Estimates for ideal, clean interfaces

At the ML-predicted r2SCAN+rVV10 level, the Ru (0001) (P6$_3$/mmc)/SrTiO$_3$ (100) (Pm$\bar{3}$m) interface (remark: this method failed a lab check: work of separation) shows an ideal work of separation of 1.8 J/m^2.
At the ML-predicted r2SCAN+rVV10 level, I4/mcm Ni2B(101) on Pnma TiB(101) shows an ideal work of separation of 4.5 J/m^2.
At the ML-predicted r2SCAN+rVV10 level, the NaHoS$_2$ (10$\bar{1}$4) (R$\bar{3}$m)/PbZrO$_3$ (100) (Pbam) interface shows an ideal work of separation of 0.8 J/m^2.
According to ML-predicted r2SCAN+rVV10, Cmc21 Zn2PN3(100) on P21/m TiS3(101) has an ideal work of separation of 0.4 J/m^2.
According to ML-predicted r2SCAN+rVV10, the KMgF$_3$ (110) (Pm$\bar{3}$m)/AlAs (110) (F$\bar{4}$3m) interface has an ideal work of separation of 1.2 J/m^2.
According to ML-predicted r2SCAN+rVV10, the LaYO$_3$ (001) (Pnma)/InAs (110) (F$\bar{4}$3m) interface has an ideal work of separation of 1.3 J/m^2.
At the ML-predicted r2SCAN+rVV10 level, the Rh (110) (Fm$\bar{3}$m)/PtIn$_2$ (111) (Fm$\bar{3}$m) interface shows an ideal work of separation of 3.4 J/m^2.
According to ML-predicted r2SCAN+rVV10, the Sb (0001) (R$\bar{3}$m)/YH$_2$ (111) (Fm$\bar{3}$m) interface has an ideal work of separation of 0.8 J/m^2.
At the ML-predicted r2SCAN+rVV10 level, the Hf$_3$AlN (001) (Cmcm)/SrSnO$_3$ (001) (Pnma) interface (remark: this method failed a lab check: work of separation) shows an ideal work of separation of 3.8 J/m^2.
According to ML-predicted r2SCAN+rVV10, the RuB$_2$ (001) (Pmmn)/Nb$_4$O$_5$ (100) (P4$_2$/nmc) interface has an ideal work of separation of 5 J/m^2.
At the ML-predicted r2SCAN+rVV10 level, the B$_6$O (01$\bar{1}$2) (R$\bar{3}$m)/Ba$_3$SiO$_5$ (001) (I4/mcm) interface shows an ideal work of separation of 1.7 J/m^2.
According to ML-predicted r2SCAN+rVV10, the Zr$_5$Te$_4$ (100) (I4/m)/InTe (111) (Fm$\bar{3}$m) interface has an ideal work of separation of 0.8 J/m^2.
At the ML-predicted r2SCAN+rVV10 level, the MoTe$_2$ (001) (P2$_1$/m)/LuNbO$_4$ (22$\bar{1}$) (C2/c) interface (remark: this method failed a lab check: work of separation) shows an ideal work of separation of 0.4 J/m^2.
At the ML-predicted r2SCAN+rVV10 level, the Cs$_2$TeBr$_6$ (111) (Fm$\bar{3}$m)/CaCd$_2$P$_2$ (0001) (P$\bar{3}$m1) interface shows an ideal work of separation of 0.4 J/m^2.
According to ML-predicted r2SCAN+rVV10, P4/mbm V3B2(110) on Fm-3m MgSe(100) (remark: this method failed a lab check: work of separation) has an ideal work of separation of 1.9 J/m^2.
According to ML-predicted r2SCAN+rVV10, the TiIr$_3$ (110) (Pm$\bar{3}$m)/Cu$_3$Au (100) (Pm$\bar{3}$m) interface has an ideal work of separation of 4 J/m^2.